About these data: all values are estimated by a machine-learned model of the named method and are neither calculated nor measured. Some random noise has been added.

In the ML-estimated r2SCAN description of an interstitial Mo atom at the interface between NbB (relaxed from COD 1511254) and Si(001) (remark: an idealized interface), the energy of segregation (dopant at the optimal interface site minus dopant in the semiconductor) is -3.1 eV.
Next is Sn on a host lattice site at the buried interface of amorphous ZrO1.71N0.19-covered SiGe3(001) (remark: an idealized interface; a learned potential made the glass), where ML-estimated r2SCAN puts the segregation energy (best interface site versus semiconductor bulk, negative values favour pile-up) at -0.4 eV.
For the segregation energy per dopant atom of one As atom in place of a host Ge atom located at the Ge(001)/PdIn boundary (remark: an idealized interface), ML-estimated r2SCAN yields about -0.9 eV.
Turning to substitutional Mg at the interface of Si(001) with an overlayer of NbB (remark: an idealized interface), the ML-estimated r2SCAN dopant segregation energy (positive if the dopant prefers the semiconductor interior to every interface site) amounts to -3.28 eV.
Evaluating the energy of segregation (dopant at the optimal interface site minus dopant in the semiconductor) for a substitutional Sn atom at the interface that Si(111) forms with Zn (remark: an idealized interface) with ML-estimated r2SCAN gives -0.58 eV.
Method: ML-estimated r2SCAN; property: segregation energy per dopant atom; structure: H at an interstitial site at the interface of Si(001) with an overlayer of RuZn3 (remark: an idealized interface); value: -1.0 eV.
